These calculated values have been blurred a little, so none is exact

approximate HSE06 run on zinc-blende GaAs, copper in place of one gallium atom paired with silicon in place of one arsenic atom (remark: Cu_Ga–Si_As can rearrange into a lower defect) finished: pair binding energy (Cu_Ga(-2) + Si_As(-1) → Cu_Ga–Si_As(-3)) = -1.27 eV
approximate HSE06 run on monoclinic ZrO2 (P21/c), vacant O site next to a V_O vacancy finished: charge-neutral pair binding energy = -0.31 eV
approximate HSE06 run on hexagonal La2O3 (P-3m1), O vacancy immediately neighbouring a single N atom replacing O (remark: the host may rearrange around N_O–v_O(+8); N_O–v_O(+8) may not be converged; N_O–v_O(+7) has rearranged away from the named sites; N_O–v_O(+7) may not be converged; a level of N_O–v_O may be missing) finished: +8/+7 transition level relative to the CBM (downward) = 5.15 eV
approximate HSE06 run on 2H-MoS2 (P63/mmc), N_S-V_Mo complex (remark: N_S–v_Mo can rearrange into a lower defect) finished: stabilization energy of the pair in N_S(0) + v_Mo(0) → N_S–v_Mo(0) = 0.47 eV
approximate HSE06 run on wurtzite ZnO, Ag occupying one Zn site directly beside Al occupying one Zn site finished: binding energy of the complex formed via Ag_Zn(-1) + Al_Zn(+1) → Ag_Zn–Al_Zn(0) = 0.47 eV
approximate HSE06 run on HfZrO4 (Pc), nearest-neighbour pair of Si substituting for Hf and the Al-on-Hf substitution, an ordered alloy (remark: the host may rearrange around Al_Hf–Si_Hf(+1)) finished: complex binding energy for total charge +1 = 0.29 eV
approximate HSE06 run on alpha-Al2O3, nearest-neighbor pair of substitutional Hf on the Al sublattice and C replacing an Al atom (remark: C_Al–Hf_Al(0) has rearranged away from the named sites; C_Al–Hf_Al(-2) has rearranged away from the named sites) finished: 0/-2 ionization level above the VBM = 5.74 eV
approximate HSE06 run on ZnSe, Br in interstitial configuration with charge +1, zinc-blende finished: migration barrier (in all three dimensions) = 0.74 eV
approximate HSE06 run on rutile GeO2 (P42/mnm), complex of Al in place of one Ge atom and Ga on the Ge site finished: charge-neutral pair binding energy = 0.28 eV
approximate HSE06 run on rhombohedral perovskite LaAlO3, Hf substituting for Al adjacent to Hf substituting for Al (remark: the host may rearrange around Hf_Al–Hf_Al(0)) finished: complex binding energy, Hf_Al(+1) + Hf_Al(+1) + 2 e⁻ → Hf_Al–Hf_Al(0) = 0.6 eV
approximate HSE06 run on bixbyite In2O3, N-on-O substitution with Mg substituting for In as its nearest neighbour finished: neutral complex dissociation energy = 1.11 eV
approximate HSE06 run on α-SnO, substitutional F on the O site and a vacancy on the O sublattice on neighbouring sites finished: ε(+3/+1) − E_V = -0.04 eV